A fitted model's guesses for materials that may not exist (not calculations)

CsRbCdBr4 (I4mm) by ML-r²SCAN+rVV10 → electron mass (in the ab plane) 0.33 m_e
SrMg4Zn5 (P4/mmm) by ML-DFT-r2SCAN → interband ε2 (1.25 eV) 32.3
C32H28MnO10 (P-1) by ML-r²SCAN+rVV10 → hydrostatic bulk modulus 18 GPa
Hg2H6N2O (P212121) by ML-r²SCAN+rVV10 shifted to the HSE06 gap → refractive index at 589 nm (along c) 2.04
KDyO2 (Ia-3d), at 300 kelvin by ML-DFT-r2SCAN → median speed (heat carriers) 2.74 km/s
Tb3TaV9Fe3 (Cmcm) by ML-DFT-r2SCAN → interband ε2 (1 eV) 45.3
V3Cu3Cr2 (Immm) by ML-DFT-r2SCAN → cohesive energy with spin-orbit coupling 4.05 eV/atom
K3NaAl4Te8 (I4/mcm) by ML-DD-r²SCANH with spin-orbit coupling → excess of the least direct gap over the band gap by DD-r2SCANH 0.007 eV